amorphous Ge14Ga10S37Te39 | ML-r2SCAN+D3 (remark: a learned potential made the glass) | form. energy: -0.19 eV per atom
70.8TeO2·26.7MgO·2.6Y2O3 glass | ML-r2SCAN (remark: a learned potential made the glass) | form. energy: -1.82 eV per atom
Al0.75Ge0.25O1.122N0.335 glass | ML-r2SCAN (remark: a learned potential made the glass) | form. energy: -2.40 eV per atom
Bi9Se29S62 glass | ML-r2SCAN+D3 (remark: a learned potential made the glass) | form. energy: 0.03 eV per atom